| compound | space group | method | direct absorption edge (α = 10 μm⁻¹) [eV] |
|---|---|---|---|
| Ca2Se3 | Cmc2_1, No. 36 | ML-r²SCAN+rVV10 shifted to the HSE06 gap | 2.36 |
| HgCl2 | I4/mmm | ML-r²SCAN shifted to the HSE06 gap + spin-orbit coupling | 4.35 |
| Zn2Ti3O8 | P6_3mc, No. 186 | ML-r²SCAN+U shifted to the HSE06 gap | 4.53 |
| Ba2LuCoO5 | P2_1, No. 4 | ML-r²SCAN+U shifted to the HSE06 gap | 3.78 |
| Cs2TeBr4Cl2 | I4/mmm, No. 139 | ML-r²SCAN+rVV10 shifted to the HSE06 gap | 3.08 |
| ZnTe6O13 | P-3, No. 147 | ML-r²SCAN+U shifted to the HSE06 gap | 4.45 |
| Tl2Ag2PdF6 | C2/m | ML-r²SCAN+rVV10 shifted to the HSE06 gap | 3.91 |
| BaSrCa2Se4 | Imma, No. 74 | ML-r²SCAN+rVV10 shifted to the HSE06 gap | 3.65 |
| Mg2Sc2Sb4Te8S3 | I-42m, No. 121 | ML-r²SCAN+rVV10 shifted to the HSE06 gap | 1.62 |
| MnHfCl6 | R-3, No. 148 | ML-r²SCAN+U+rVV10 shifted to the HSE06 gap | 4.89 |
| RbCaBiF6 | R-3m, No. 166 | ML-r²SCAN shifted to the HSE06 gap + spin-orbit coupling | 5.59 |
| NaPuSe2 | R-3m, No. 166 | ML-r²SCAN+rVV10 shifted to the HSE06 gap | 2.60 |